Learned estimates of DFT results for possibly hypothetical materials

Sc2O3 (Pbca), (010) surface, from the bulk band edges
functional: ML-DFT-r2SCAN
ionization potential (IP): 5.9 eV

orthorhombic ScSbS3(001) (Pnma, #62), from the bulk band edges
functional: ML-r2SCAN+rVV10
ionization potential (IP): 6.1 eV

tetragonal Cs3RhF7(211) (P4/mbm, #127), from the bulk band edges
functional: ML-DFT-HSE06
ionization potential (IP): 7.3 eV

triclinic BaMn8O16(001) (P-1, #2), from the bulk band edges
functional: ML-DFT-HSE06
ionization potential (IP): 6.2 eV

CaFe2O4-type BaDy2O4(001), from the bulk band edges
functional: ML-DFT-r2SCAN
remark: 4f levels left out
ionization potential (IP): 5.1 eV

orthorhombic SnOsO4(010) (Pna21, #33), from the bulk band edges
functional: ML-DFT-HSE06
ionization potential (IP): 7.0 eV

cubic Si2O3Cl2(301) (I213, #199), from the bulk band edges
functional: ML-r2SCAN+rVV10
ionization potential (IP): 8.8 eV

monoclinic TbMoO4Br(001) (C2/m, #12), from the bulk band edges
functional: ML-DFT-HSE06
remark: 4f levels left out
ionization potential (IP): 8.2 eV

rhombohedral TlScSe2(0001) (R-3m, #166), from the bulk band edges
functional: ML-DFT-HSE06
ionization potential (IP): 3.4 eV

tetragonal LaSm2AgHg2Sb6O15(101) (P422, #89), from the bulk band edges
functional: ML-DFT-r2SCAN
remark: 4f levels left out
ionization potential (IP): 5.1 eV

monoclinic Ga4SiO8(20-1) (C2/m, #12), from the bulk band edges
functional: ML-DFT-r2SCAN
ionization potential (IP): 9.2 eV

monoclinic In3AsS6(111) (Cm, #8), from the bulk band edges
functional: ML-DFT-HSE06
ionization potential (IP): 6.2 eV

tetragonal V2TeO6(100) (P42/mnm, #136), from the bulk band edges
functional: ML-DFT-HSE06
ionization potential (IP): 7.5 eV

tetragonal Na2LiUO4(211) (I4/mmm, #139), from the bulk band edges
functional: ML-DFT-HSE06
ionization potential (IP): 4.6 eV

cubic CoGe(100) (P213, #198), from the bulk band edges
functional: ML-DFT-r2SCAN
ionization potential (IP): 4.6 eV

Ba2MnTeO6 (Fm-3m), (110) surface, from the bulk band edges
functional: ML-DFT-HSE06
ionization potential (IP): 5.9 eV

beta-Li3VO4(010), from the bulk band edges
functional: ML-DFT-r2SCAN
ionization potential (IP): 6.7 eV

monoclinic GeTa2O7(010) (Cm, #8), from the bulk band edges
functional: ML-DFT-HSE06
ionization potential (IP): 8.8 eV

orthorhombic CsNa2BiO3(110) (Pmmn, #59), from the bulk band edges
functional: ML-DFT-HSE06
ionization potential (IP): 4.6 eV

monoclinic LuIn7Se20(110) (Cm, #8), from the bulk band edges
functional: ML-DFT-HSE06
ionization potential (IP): 5.8 eV

monoclinic RbMnPuO6(11-2) (P2/c, #13), from the bulk band edges
functional: ML-DFT-HSE06
ionization potential (IP): 7.3 eV

monoclinic K3Ac2PuS6(100) (C2/m, #12), from the bulk band edges
functional: ML-r2SCAN+rVV10
ionization potential (IP): 3.5 eV

trigonal Ti6S2IBr12Cl(10-12) (P3m1, #156), from the bulk band edges
functional: ML-DFT-HSE06
ionization potential (IP): 6.5 eV

tetragonal ZnMoO4(211) (I-4, #82), from the bulk band edges
functional: ML-DFT-r2SCAN
ionization potential (IP): 8.9 eV